Estimates only: a machine-learned model predicted what each named method would give, and no value below is a calculation or measurement. Some random noise has been added.

In this work, the interfacial segregation energy for the Er5Si3 (Mn5Si3 type)/Si(111) interface with substitutional Ga (remark: an idealized interface) at the estimated r2SCAN level is -1.1 eV.
Question: For Zn at an interstitial site placed at the Ti2N-on-Si(001) interface (remark: an idealized interface), what is the interfacial segregation energy in estimated r2SCAN? Answer: -1.9 eV.
Applied to substitutional S at an interface site in the amorphous Nb0.9Ti0.1O2.45/SiGe(001) stack (remark: an idealized interface; a learned potential made the glass), estimated r2SCAN gives the interface segregation energy (referenced to the dopant inside the semiconductor, negative if the best interface site attracts it) as about -1.34 eV.
For substitutional Bi placed at the TiAl2 (relaxed from COD 1528043)-on-Si(110) interface (remark: an idealized interface), the interface segregation energy expected from estimated r2SCAN is -1.6 eV.
Method: estimated r2SCAN; property: minimum segregation energy (interface minus semiconductor interior, at the most favourable site); structure: substitutional Be at the junction of VSi2 (CrSi2 type) and Ge(111) (remark: an idealized interface); value: -0.6 eV.
